ML estimates for real and hypothetical materials (not first-principles results):

Al0.9375Ga0.0625As0.375Sb0.625/Al0.25Ga0.75As0.75Sb0.25 heterojunction, pseudomorphic on GaAs(110) by ML-HSE06 + SOC (remark: this method failed a lab check) -> hole barrier from Al0.9375Ga0.0625As0.375Sb0.625 into Al0.25Ga0.75As0.75Sb0.25 0.14 eV
GaSb/Al0.8125Ga0.1875Sb on InAs(001) by ML-HSE06 + SOC (remark: this method failed a lab check) -> hole barrier from GaSb into Al0.8125Ga0.1875Sb 0.36 eV
In0.25Al0.125Ga0.625As/In0.125Al0.5625Ga0.3125As0.625P0.375 on AlAs0.1875P0.8125(001) by ML-HSE06 + SOC (remark: this method failed a lab check) -> hole barrier from In0.25Al0.125Ga0.625As into In0.125Al0.5625Ga0.3125As0.625P0.375 0.53 eV
In0.5625Al0.4375P/GaAs0.875P0.125 heterojunction, pseudomorphic on GaAs(001) by ML-HSE06 + SOC (remark: this method failed a lab check) -> hole barrier from In0.5625Al0.4375P into GaAs0.875P0.125 -0.65 eV
Ge/ZnS0.1875Se0.8125 heterojunction, pseudomorphic on Si(001) by ML-HSE06 + SOC (remark: this method failed a lab check) -> hole barrier from Ge into ZnS0.1875Se0.8125 1.62 eV
Al0.0625Ga0.9375As0.6875P0.3125/MgS on GaAs(001) by ML-HSE06 + SOC (remark: this method failed a lab check) -> hole barrier from Al0.0625Ga0.9375As0.6875P0.3125 into MgS 2.44 eV
In0.8125Ga0.1875As/In0.9375Al0.0625P heterojunction, pseudomorphic on InP(001) by ML-HSE06 + SOC (remark: this method failed a lab check) -> hole barrier from In0.8125Ga0.1875As into In0.9375Al0.0625P 0.55 eV
In0.625Ga0.375As/Cd0.875Mg0.125S0.8125Se0.1875 heterojunction, pseudomorphic on GaAs(001) by ML-HSE06 + SOC (remark: this method failed a lab check) -> hole barrier from In0.625Ga0.375As into Cd0.875Mg0.125S0.8125Se0.1875 1.47 eV
MgSe0.6875Te0.3125/MgS0.375Te0.625 heterojunction, pseudomorphic on AlAs0.375Sb0.625(110) by ML-HSE06 + SOC (remark: this method failed a lab check) -> hole barrier from MgSe0.6875Te0.3125 into MgS0.375Te0.625 -0.31 eV
Al0.875Ga0.125As0.5P0.5/In0.3125Al0.6875As heterojunction, pseudomorphic on In0.25Ga0.75As(001) by ML-HSE06 + SOC (remark: this method failed a lab check) -> hole barrier from Al0.875Ga0.125As0.5P0.5 into In0.3125Al0.6875As -0.22 eV
In0.5625Al0.4375P/ZnSe on GaAs(001) by ML-HSE06 + SOC (remark: this method failed a lab check) -> hole barrier from In0.5625Al0.4375P into ZnSe 0.23 eV
GaAs0.25Sb0.75/Al0.875Ga0.125Sb heterojunction, pseudomorphic on InAs(001) by ML-HSE06 + SOC (remark: this method failed a lab check) -> hole barrier from GaAs0.25Sb0.75 into Al0.875Ga0.125Sb 0.32 eV
Zn0.1875Cd0.8125Se/In0.125Al0.875As heterojunction, pseudomorphic on InP(110) by ML-HSE06 + SOC (remark: this method failed a lab check) -> hole barrier from Zn0.1875Cd0.8125Se into In0.125Al0.875As -0.51 eV
In0.125Ga0.875As/ZnTe heterojunction, pseudomorphic on CdTe(001) by ML-HSE06 + SOC (remark: this method failed a lab check) -> hole barrier from In0.125Ga0.875As into ZnTe 0.45 eV
Al0.125Ga0.875As0.375P0.625/In0.6875Al0.3125P heterojunction, pseudomorphic on GaAs(001) by ML-HSE06 + SOC (remark: this method failed a lab check) -> hole barrier from Al0.125Ga0.875As0.375P0.625 into In0.6875Al0.3125P 0.31 eV
In0.8125Al0.1875As/AlP on In0.875Ga0.125As(001) by ML-HSE06 + SOC (remark: this method failed a lab check) -> hole barrier from In0.8125Al0.1875As into AlP 0.33 eV
In0.5625Al0.4375P/In0.5Al0.5As0.625Sb0.375 heterojunction, pseudomorphic on GaP(110) by ML-HSE06 + SOC (remark: this method failed a lab check) -> hole barrier from In0.5625Al0.4375P into In0.5Al0.5As0.625Sb0.375 -1.24 eV
InAs0.3125P0.6875/In0.9375Ga0.0625P on GaP(001) by ML-HSE06 + SOC (remark: this method failed a lab check) -> hole barrier from InAs0.3125P0.6875 into In0.9375Ga0.0625P 0.27 eV
In0.6875Ga0.3125As/GaAs0.0625Sb0.9375 on GaSb(001) by ML-HSE06 + SOC (remark: this method failed a lab check) -> hole barrier from In0.6875Ga0.3125As into GaAs0.0625Sb0.9375 -0.43 eV
Hg0.6875Mg0.3125Se/AlAs0.375Sb0.625 on GaSb(001) by ML-HSE06 + SOC (remark: this method failed a lab check) -> hole barrier from Hg0.6875Mg0.3125Se into AlAs0.375Sb0.625 -0.66 eV
GaAs0.25Sb0.75/In0.3125Al0.6875P heterojunction, pseudomorphic on In0.875Al0.125As(001) by ML-HSE06 + SOC (remark: this method failed a lab check) -> hole barrier from GaAs0.25Sb0.75 into In0.3125Al0.6875P 0.92 eV
In0.5Al0.0625Ga0.4375As/AlSb heterojunction, pseudomorphic on InP(110) by ML-HSE06 + SOC (remark: this method failed a lab check) -> hole barrier from In0.5Al0.0625Ga0.4375As into AlSb -0.52 eV
In0.375Ga0.625As/Hg0.25Cd0.75S0.8125Te0.1875 heterojunction, pseudomorphic on InAs0.875P0.125(001) by ML-HSE06 + SOC (remark: this method failed a lab check) -> hole barrier from In0.375Ga0.625As into Hg0.25Cd0.75S0.8125Te0.1875 0.75 eV
AlSb/AlAs0.375Sb0.625 heterojunction, pseudomorphic on AlAs0.55Sb0.45(001) by ML-HSE06 + SOC (remark: this method failed a lab check) -> hole barrier from AlSb into AlAs0.375Sb0.625 0.34 eV